# Surrogate-model predictions for materials that may not exist (not first-principles results)

According to ML-r2SCAN meta-GGA, RbCsNpO₄ [I4mm, tetragonal] has a distance to the next conduction band of its spin of 0.03 eV.
At the ML-r2SCAN meta-GGA level, Ra₂CaIrS₃O₃ [P2₁, monoclinic] shows a distance to the next conduction band of its spin of 0.04 eV.
At the ML-r²SCAN+U level, Mo₃Te₃O₉(TeO₃) [P2₁/c, monoclinic] shows a distance to the next conduction band of its spin of 0.00 eV.
At the ML-r²SCAN+U level, Zn₂MnSbO₆ [P1, triclinic] shows a distance to the next conduction band of its spin of 1.56 eV.
According to ML-r²SCAN+U, PbMg₃V₁₆O₃₆ [I4, tetragonal] has a distance to the next conduction band of its spin of 0.00 eV.
At the ML-r2SCAN meta-GGA level, RbCuMo₂O₈ [P-3, trigonal] shows a distance to the next conduction band of its spin of 0.07 eV.
According to ML-r2SCAN meta-GGA, Mn(GaH4)2 [I41/acd] has a distance to the next conduction band of its spin of 0.08 eV.
According to ML-r2SCAN meta-GGA, CoSc2S4 [Fd-3m] has a distance to the next conduction band of its spin of 0.08 eV.
At the ML-r2SCAN meta-GGA level, Ba₃CuRu₃Br₂F₁₈ [P-1, triclinic] shows a distance to the next conduction band of its spin of 0.03 eV.
According to ML-r²SCAN+U, Fr₂UBr₆ [Fm-3m, cubic] has a distance to the next conduction band of its spin of 0.02 eV.
At the ML-r²SCAN+rVV10 level, Na₂Cu₂PaTe₄ [Cm, monoclinic] shows a distance to the next conduction band of its spin of 0.06 eV.
At the ML-r²SCAN+U level, AcTaV5Cr3O20 [R-3] shows a distance to the next conduction band of its spin of 0.02 eV.
At the ML-r²SCAN+rVV10 level, K3LaCr2Br6Cl6 [P21/c] shows a distance to the next conduction band of its spin of 0.01 eV.
At the ML-r²SCAN+rVV10 level, CsNpH₂Cl₈ [Aem2, orthorhombic] shows a distance to the next conduction band of its spin of 0.05 eV.
According to ML-r²SCAN+U, Li₂Ni(GeO₃)₂ [R-3, rhombohedral] has a distance to the next conduction band of its spin of 0.72 eV.
According to ML-r²SCAN+U+rVV10, Rb4Tl8V3TcBr24 [C2/c] has a distance to the next conduction band of its spin of 0.44 eV.